Output of a DFT surrogate for possibly hypothetical materials.

When a (100) slab of Ca2LaBr2F5 (No. 63) is calculated with ML-r²SCAN+rVV10, the ionisation energy is 7.35 eV.
When In0.6875Al0.25Ga0.0625P/In0.75Al0.25As0.8125Sb0.1875 on GaSb(001) is calculated with ML-HSE06 + spin-orbit coupling (remark: this method failed a lab check), the E_c(In0.75Al0.25As0.8125Sb0.1875) - E_c(In0.6875Al0.25Ga0.0625P) is -0.35 eV.
When a (110) slab of Y3Zn9Al2 (No. 71) is calculated with ML-DFT-PBEsol, the surface energy per unit area is 1.39 J/m².
When melt-quenched amorphous Si–Al–Ta–O–N (20.3 at.% Si, 15.6 at.% Al, 3.1 at.% Ta, 39.7 at.% O and 21.4 at.% N) is calculated with ML-r²SCAN with HSE06's shift (remark: a learned potential made the glass; this method failed a lab check), the predicted optical band gap (Tauc) is 4.51 eV.
We ran ML-r²SCAN+U on AcCrMo3PbO14 (No. 2) (at 300 K) and found that its κ_lat without phonon-isotope scattering is 1.10 W m-1 K-1.
We ran ML-HSE06 on a learned potential's paths on Se interstitial migration in CuAg7Ge4Se4S8 (No. 112) (ion charge: 1, path: the easiest) and found that its activation barrier for hopping is 0.40 eV.
We ran ML-DFT-r2SCAN on the Ge–Al antisite pair in Sc9Al4Ge6Ir5 (No. 149) (charge: 0) and found that its total energy change on exchanging the positions of two nearby atoms is 1.08 eV.
When the neutral V_Te defect in Tm4As3Te (No. 139) (Te-rich) is calculated with ML-DFT-r2SCAN, the E_form is 4.01 eV.
When a (100) slab of Ba3MnTa2O9 (No. 15) (from the bulk band edges) is calculated with ML-DFT-HSE06, the ionisation energy is 3.94 eV.
We ran ML-DFT-HSE06 on K2MgSnCl6 (No. 11) and found that its predicted band gap is 4.13 eV.
When a CoSi(100) contact to InP(110) is calculated with ML-r²SCAN+rVV10 with HSE06 band edges (remark: this method failed a lab check), the electron barrier height is 0.39 eV.
When a (100) slab of K8O3Br2 (No. 12) is calculated with ML-DFT-r2SCAN, the ionisation energy is 2.24 eV.
When Mo2B on In2AsP(110) is calculated with ML-DFT-r2SCAN, the interface energy is 1.47 J/m².
When a (110) slab of MnTa2O6 (No. 15) is calculated with ML-r²SCAN+U, the ionisation energy is 6.18 eV.
When an Ir(001)/delafossite-type PtCoO2(11−20) stack is calculated with ML-r²SCAN+rVV10 (remark: this method failed a lab check), the work of separation is 3.10 J/m².
When Cr2CoNiAu2S8 (No. 216) is calculated with ML-DFT-r2SCAN, the predicted band gap is 0.00 eV.
We ran ML-r²SCAN+U on Y2Ni2O5 (No. 4) and found that its valence-band hole effective mass is 7.2 m₀.
When BaIn9Te3P5 (No. 14) is calculated with ML-DFT-r2SCAN, the B_0 is 42.6 GPa.
When ScSb(100)/Si(111) is calculated with ML-r²SCAN+rVV10 (remark: this method failed a lab check), the work of separation is 1.66 J/m².
We ran ML-r²SCAN+rVV10 on amorphous Ta90Mg10 oxide (remark: a learned potential made the glass) and found that its tensile modulus is 94 GPa.
When ordered InSb0.25P0.75 (No. 215) (temperature: 300) is calculated with ML-r²SCAN+rVV10, the lattice contribution to the thermal conductivity at 300 K (directional average, single isotope per element, r2SCAN + BTE) is 20.9 W m-1 K-1.
When amorphous Si81Mo19 oxide is calculated with ML-r²SCAN+rVV10 (remark: a learned potential made the glass), the mass density is 2.74 g/cm3.
We ran ML-DFT-r2SCAN on Sc2PtSi3 (No. 74) and found that its unscreened plasma frequency is 2.86 eV.
We ran ML-r²SCAN on a learned potential's paths on N interstitial migration in Ca6ScV2N3 (No. 10) (path: the easiest) and found that its activation barrier for hopping is 1.11 eV.